Q: What does ML-DFT (r2SCAN) give for Sc2Ag2In (I41/amd)?
A: The bulk modulus is 84 GPa.

Task: estimate the ML-DFT (r2SCAN) result for Sr6Ti3Mo3S8O10 (C2).
Answer: bulk modulus 100 GPa

Task: estimate the ML-DFT (r2SCAN) result for Y₃TiGe₃ (R3c, rhombohedral).
Answer: bulk modulus 82 GPa

Task: estimate the ML-r²SCAN+rVV10 result for Sr4HfTiO8 (C2/m).
Answer: bulk modulus 135 GPa

Q: What does ML-DFT (r2SCAN) give for Mg₃In₂S₆ (P-3m1, trigonal)?
A: The bulk modulus is 33.6 GPa.

Q: What does ML-DFT (r2SCAN) give for Ni5Pt4Al4 (I4/m)?
A: The bulk modulus is 205 GPa.

Task: estimate the ML-DFT (r2SCAN) result for Ti₃Ta₂Al₃ (Immm, orthorhombic).
Answer: bulk modulus 136 GPa

Task: estimate the ML-DFT (r2SCAN) result for Y4Sc2Ga2Au (Pmm2).
Answer: bulk modulus 65 GPa

Task: estimate the ML-DFT (r2SCAN) result for Y₃Ge₂ (R-3, rhombohedral).
Answer: bulk modulus 66 GPa

Task: estimate the ML-DFT (r2SCAN) result for SnHf6O13 (P-1).
Answer: bulk modulus 152 GPa

Task: estimate the ML-DFT (r2SCAN) result for PrAlSnPb (P-3m1, trigonal).
Answer: bulk modulus 53 GPa

Q: What does ML-DFT (r2SCAN) give for Ni2Pd3Au (P4/mmm)?
A: The bulk modulus is 177 GPa.